Surrogate-model predictions:

YScIr2 [P4/mmm] was studied in ML-DFT (r2SCAN), where its Fermi velocity v_F (rms) equals 8.1 ×10⁵ m/s.